Estimates for ideal, clean interfaces

cubic Pd$_3$Sn(100)/hexagonal Be(0001) interface; ML-predicted r²SCAN+rVV10; W$_{sep}$ 4.12 J m⁻²
Ir(111) on top of Al-terminated Nb$_2$AlC(0001); ML-predicted r²SCAN+rVV10 (remark: this method has passed no lab check, and failed one on pairs that react); W$_{sep}$ 5.15 J m⁻²
Pbca HfO2(010) on R-3m B6O(01-12); ML-predicted r²SCAN+rVV10; W$_{sep}$ 3.5 J m⁻²
hexagonal C(0001)/trigonal AlAsO$_4$(0001) interface; ML-predicted r²SCAN+rVV10 (remark: this method failed a lab check: work of separation); W$_{sep}$ 0.29 J m⁻²